{"compound": "dinickel silicide (100)/Pt₃Sn (111) interface", "method": "ML-r2SCAN+rVV10", "remark": "this method failed a lab check", "reversible work per unit area to separate the interface into two free surfaces [J/m²]": 3.2}
{"compound": "Rb2Al", "space_group": "P4/nmm", "system": "(001) surface", "method": "ML-DFT-r2SCAN", "surface formation energy [J/m²]": 0.1}
{"compound": "cubic cadmium selenide (100)/tetragonal AgYTe₂ (001) stack", "method": "ML-r2SCAN+rVV10", "remark": "this method failed a lab check", "work per unit area to separate the interface into two free surfaces [J/m²]": 0.7}
{"compound": "non-crystalline Si–As–Te–S (3 at.% Si, 20 at.% As, 63 at.% Te and 14 at.% S)", "method": "ML-r2SCAN+rVV10", "remark": "a learned potential made the glass", "formation energy E_f [eV per atom]": 0.1}
{"compound": "cubic sodium chloride (100) contacted by hexagonal titanium monoselenide (101̄0)", "method": "ML-r2SCAN+rVV10 with HSE06 band edges", "remark": "this method failed a lab check", "electron barrier height [eV]": 2.6}
{"compound": "Sr2AcPaO6", "space_group": "P21/c", "system": "(010) surface", "method": "ML-DFT-r2SCAN", "surface formation energy [J/m²]": 0.9}
{"compound": "AgInSiTe4", "space_group": "I-4", "system": "Si on In's site", "method": "ML-r2SCAN+rVV10 with HSE06 band edges", "remark": "further charges may be stable", "transition level ε(+/0) measured from the VBM [eV]": 1.3}
{"compound": "tetragonal CaAgSb", "space_group": "I4̄c2", "method": "ML-DFT-r2SCAN", "ε_∞ (r2SCAN)": 16}
{"compound": "InₓAl₁₋ₓSb (x = 0.25)–InₓAl₁₋ₓSb (x = 0.5625) heterointerface, pseudomorphic on GaSb(001)", "method": "ML-HSE06 with spin–orbit coupling", "remark": "this method failed a lab check", "valence band offset ΔE_v (positive if lower in In₀.₅₆₂₅Al₀.₄₃₇₅Sb) [eV]": -0.2}
{"compound": "Ac2CuO4", "space_group": "I4/mmm", "system": "(100) surface", "method": "ML-r2SCAN+U+rVV10", "VBM depth below vacuum [eV]": 5.1}
{"compound": "orthorhombic HfZr₁₄ScN₁₉(010) slab", "space_group": "Cmmm", "method": "ML-DFT-r2SCAN", "work function φ [eV]": 2.8}
{"compound": "orthorhombic LaAsTe (101)/cubic cesium hexachloroplumbate(IV) (100) heterojunction", "method": "ML-r2SCAN+rVV10 with HSE06 band edges", "valence band offset ΔE_v (positive if lower in Cs₂PbCl₆) [eV]": 2.2}
{"compound": "orthorhombic Zn₃TiO₅", "space_group": "Pmn2₁", "method": "ML-r2SCAN, quasi-harmonic to first order", "α_V/3 at 300 K (r2SCAN) [ppm/°C]": 5}
{"compound": "monoclinic Na₃Mg₂GeBr₃O₁₀", "space_group": "Cm", "method": "ML-DFT-HSE06", "predicted band-gap energy [eV]": 4.2}
{"compound": "tetragonal AgInSe₂ (silver indium selenide)", "space_group": "I4̄2d", "system": "temperature: 300 K", "method": "ML-DFT-r2SCAN", "k_L (no isotope scattering) [W/(m K)]": 0.8}
{"compound": "monoclinic Eu₂GeS₄", "space_group": "P2₁/m", "system": "neutral V_Eu defect, in the europium-rich limit", "method": "ML-r2SCAN+rVV10", "formation energy E_f [eV]": 4.0}
{"compound": "non-crystalline HfTaSiOx (Hf:Ta:Si = 42:35:23)", "method": "ML-r2SCAN+rVV10", "remark": "a learned potential made the glass", "modulus of elasticity in tension [GPa]": 99}
{"compound": "tetragonal SrTe₃", "space_group": "P4̄2₁m", "system": "neutral V_Te defect, in the tellurium-rich limit", "method": "ML-r2SCAN+rVV10", "formation energy E_f [eV]": 0.9}
{"compound": "ekanite (Ca₂ThSi₈O₂₀)", "system": "Ag_Ca defect", "method": "ML-DD-RSH-CAM", "remark": "further charges may be stable", "transition level ε(0/−) measured from the VBM [eV]": 4.7}
{"compound": "amorphous La37H32Ir31 oxynitride with 30% N", "method": "ML-r2SCAN with HSE06's shift", "remark": "a learned potential made the glass; this method failed a lab check", "predicted Tauc optical gap [eV]": 3.3}
{"compound": "orthorhombic ScHBr₂(013) slab", "space_group": "Immm", "method": "ML-DFT-r2SCAN", "surface formation energy [J/m²]": 0.1}
{"compound": "Ir2Cd2Zn", "space_group": "Pbcn", "method": "ML-DFT-r2SCAN", "elastic shear modulus [GPa]": 53}
{"compound": "ruthenium dioxide (110)/monolayer WSi₂N₄ contact", "method": "ML-r2SCAN+rVV10 with HSE06 band edges", "remark": "this method failed a lab check", "electron barrier height [eV]": 2.1}
{"compound": "Ba3(AsO4)2", "space_group": "R-3m", "system": "W on As's site", "method": "ML-DD-RSH-CAM", "remark": "further charges may be stable", "transition level ε(0/−) measured from the VBM [eV]": 6.9}
{"compound": "monoclinic C₆H₁₀N₂S₂", "space_group": "C2/m", "method": "ML-DFT-HSE06", "predicted band-gap energy [eV]": 4.0}
{"compound": "monoclinic La(OH)₂I(102̄) slab", "space_group": "P2₁/m", "system": "from the bulk band edges", "method": "ML-r2SCAN+U", "VBM depth below vacuum [eV]": 5.8}
{"compound": "monoclinic CsKGeSe₂S", "space_group": "C2/m", "method": "ML-r2SCAN+rVV10", "ΔH_f [eV per atom]": -1.1}
{"compound": "tetragonal SrCa₂MnPHF₄", "space_group": "P4/nmm", "method": "ML-DFT-r2SCAN", "ΔH_f [eV per atom]": -2.9}
{"compound": "Bi3SbSe6", "space_group": "Pmc21", "system": "Bi migration by the interstitial mechanism, charge: 1, path: the easiest", "method": "ML-HSE06 on a learned potential's paths", "activation energy for migration [eV]": 0.7}
{"compound": "tetragonal MnPd₉In₂(111) slab", "space_group": "P4/mmm", "method": "ML-DFT-r2SCAN", "ΔE_OH* (r2SCAN) [eV]": 0.0}
{"compound": "orthorhombic Fe₄Ni₃Pt₄(011) slab", "space_group": "Immm", "method": "ML-RPBE", "S adsorption energy (RPBE) [eV]": -1.6}
{"compound": "orthorhombic LaZr₄Zn₂₄Au₇", "space_group": "Cmcm", "method": "ML-DFT-r2SCAN", "bulk modulus B [GPa]": 113}